TiTe2 contact to 1L α-In2Se3 (tetrahedral In down)
functional: ML-r2SCAN+rVV10 with HSE06 band edges
remark: this method failed a lab check
n-SBH: 1.0 eV

amorphous SiO2–HfO2 dielectric stack incorporating a layer of In–Pm–O with cation fractions of 75% In and 25% Pm
functional: ML-r2SCAN meta-GGA
remark: a learned potential made the glass; this method failed a lab check; the HfO2 is largely crystalline
change in threshold voltage: -0.26 V

monoclinic Mn2Te (space group C2/m, #12), (001) surface plane
functional: ML-BEEF-vdW, on RPBE's structures
BEEF-vdW nitrogen adsorption energy E_ads: 0.3 eV

Hf2SnGeO8 (space group I-42m), (102) surface
functional: ML-r2SCAN+rVV10
E_vac − E_VBM: 7.0 eV

InAs/Hg0.25Cd0.5625Mg0.1875Se interface grown on InAs(001)
functional: ML-HSE06+SOC
remark: this method failed a lab check
conduction band discontinuity ΔE_c (positive if higher in Hg0.25Cd0.5625Mg0.1875Se): 0.2 eV

Tl (0001) in contact with KCl (001) (rock salt type)
functional: ML-r2SCAN+rVV10 with HSE06 band edges
n-SBH: 2.5 eV

orthorhombic Sr7Ca2SnS10 (space group Pmc21, #26), temperature: 300
functional: ML-r2SCAN+rVV10
average lattice thermal conductivity κ_L at 300 K without isotope scattering (Boltzmann transport equation, r2SCAN): 2.8 W/m·K

amorphous Co54P24Ge22
functional: ML-r2SCAN meta-GGA
remark: a learned potential made the glass
mass density: 7.4 g cm⁻³

hexagonal Y2PbO4 (space group P-6m2, #187), migration of the oxygen vacancy, ion charge: -2, path: the easiest
functional: ML-r2SCAN on a learned potential's paths
migration energy: 0.6 eV

Pbam Y4C5(110) on P21/c TaON(100)
functional: ML-r2SCAN+rVV10 with HSE06 band edges
remark: this method failed a lab check
n-SBH: 0.3 eV

monoclinic Zn5Si3VN9 (space group P21, #4)
functional: ML-r2SCAN meta-GGA
modulus of elasticity in shear: 101 GPa

NiPtGe2 (space group Amm2), (010) surface
functional: ML-r2SCAN meta-GGA
electron work function: 4.8 eV

monoclinic Li4MnPdS6 (space group C2, #5)
functional: ML-r2SCAN+U
CBM effective mass: 1.0 m0

orthorhombic Sr3GaCu4Ge4 (space group Pmmn, #59), (001) surface plane
functional: ML-r2SCAN meta-GGA
electron work function: 2.1 eV

Sr2I3Br (space group C2/m)
functional: ML-r2SCAN+rVV10
E_f: -2.0 eV/atom

La5BiPd6Pt3 (space group Pm)
functional: ML-r2SCAN meta-GGA
Drude plasma energy ħΩ_p: 2.6 eV